amorphous Hf-Al-Si-O-N (cation ratio Hf:Al:Si = 76:19:5, N/(N+O) = 0.09) was studied in ML-r2SCAN+rVV10 (remark: a learned potential made the glass), where its density (d) equals 8.36 g/cc.
CsCoVCl6 [C2] was studied in ML-r2SCAN+U+rVV10, where its formation energy per atom equals -1.54 eV per atom.
Within ML-r2SCAN meta-GGA, the (10-2) face of Mg2Ta8O15 [C2/c] is found to have a surface energy σ of 1.27 J/m².
The (01-1) face of C13H13NO4 [P-1] was studied in ML-r2SCAN+rVV10, where its surface energy σ equals 0.13 J/m².
The (001) face of Pt19Ir5 [Pmm2] was studied in ML-RPBE, where its DFT (RPBE) adsorption energy for O* equals 1.37 eV.
Within ML-r2SCAN+rVV10, LiIn8CuB2Se16 [P2_1/c] is found to have a hole effective mass of 3.3 m_e.
cadmium orthogermanate [I-42m] was studied in ML-r2SCAN meta-GGA, where its low-frequency dielectric constant equals 8.0.
Within ML-r2SCAN+rVV10, amorphous Ge–Se–S (33 at.% Ge, 53 at.% Se and 14 at.% S) (remark: a learned potential made the glass) is found to have an energy of formation of -0.20 eV per atom.
AlZr2N3 [P-3m1] was studied in ML-r2SCAN meta-GGA, where its plasma frequency equals 4.75 eV.
Within ML-r2SCAN+rVV10, 2L-TaNi2Se3 (remark: this method failed a lab check) is found to have a work of separation W_sep of 0.343 J/m².
Sc2MgN [Cmcm] was studied in ML-r2SCAN meta-GGA, where its formation energy per atom equals -1.07 eV per atom.
Within ML-r2SCAN meta-GGA, a neutral O vacancy in Ca4Ti2O9 [P21/c] (O-rich) is found to have a defect formation enthalpy ΔHf of 0.85 eV.
bilayer InO(OH) was studied in ML-r2SCAN+rVV10 (remark: this method failed a lab check), where its work of separation W_sep equals 0.686 J/m².
Within ML-r2SCAN meta-GGA, the (100) surface of Ti2AuBe2 [P4/mbm] is found to have a work function φ of 3.74 eV.
Within ML-r2SCAN+rVV10 with HSE06 band edges, trigonal Ti3O (0001) on a cubic CaO (100) substrate (remark: this method failed a lab check) is found to have a Schottky barrier to the conduction band of 0.80 eV.
La4RuCd [F-43m] was studied in ML-r2SCAN meta-GGA, where its bulk elastic modulus equals 46.7 GPa.
Within ML-HSE06+SOC, In0.875Al0.125As0.375P0.625/GaAs0.375Sb0.625 on In0.75Ga0.25P(110) (remark: this method failed a lab check) is found to have a barrier height for electrons going from In0.875Al0.125As0.375P0.625 to GaAs0.375Sb0.625 of 0.23 eV.
Within ML-HSE06+SOC, the Al0.0625Ga0.9375As0.625P0.375/InxAl1−xSb (x = 0.75) heterojunction on a (001) InAs0.875Sb0.125 substrate (remark: this method failed a lab check) is found to have a barrier height for electrons going from Al0.0625Ga0.9375As0.625P0.375 to In0.75Al0.25Sb of 0.76 eV.
Within ML-r2SCAN+rVV10, the (0001) face of HGaB4 [P6/mmm] is found to have a surface energy σ of 0.43 J/m².
amorphous SnAlInOx (Sn:Al:In = 59:30:11) was studied in ML-r2SCAN+rVV10 (remark: a learned potential made the glass), where its elastic modulus equals 139 GPa.
Within ML-r2SCAN+rVV10 with HSE06 band edges, the YF3 (111)–Al3Sc (111) interface is found to have a Schottky barrier to the conduction band of 3.38 eV.
Pnma SrCO3(101) on C2/c SrGeO3(100) was studied in ML-r2SCAN+rVV10 (remark: this method failed a lab check), where its W_sep equals 0.84 J/m².
Within ML-r2SCAN meta-GGA, AgAu3S2 [P-3m1] is found to have a modulus of rigidity (G) of 8.4 GPa.
amorphous Ge–Si–P–Te (19 at.% Ge, 11 at.% Si, 8 at.% P and 62 at.% Te) was studied in ML-r2SCAN+rVV10 (remark: a learned potential made the glass), where its energy of formation equals 0.06 eV per atom.
The (001) face of ClU2O5 [Cmmm] was studied in ML-r2SCAN meta-GGA, where its work function φ equals 5.95 eV.
Within ML-r2SCAN meta-GGA, the a-Al2O3–MgTi interface, with 4.5 O/nm² at the interface (remark: a learned potential made the glass) is found to have an unrelaxed W_sep of 2.58 J/m².
Within ML-r2SCAN+rVV10, NaLi3ScAl5Sb5I7 [R3m] is found to have a bulk elastic modulus of 26.1 GPa.
Within ML-HSE06 hybrid DFT, lanthana [Cmcm] is found to have an estimated band gap of 4.73 eV.
Within ML-r2SCAN meta-GGA, YTbS3 [P21/c] (at 300 K) is found to have an isotope-pure lattice thermal conductivity (LTC) of 1.60 W/(m K).
the a-ZrO2–Fe3Sn interface was studied in ML-r2SCAN meta-GGA (remark: a learned potential made the glass), where its unrelaxed W_sep equals 0.45 J/m².
Cl on O's site in CuPt2O4 [P2/m] was studied in ML-DD-RSH-CAM (remark: further charges may be stable), where its E(+/0) - E_VBM equals 1.26 eV.
CuZrSbS3 [P2_12_12_1] was studied in ML-r2SCAN meta-GGA, where its hole effective mass equals 0.98 m_e.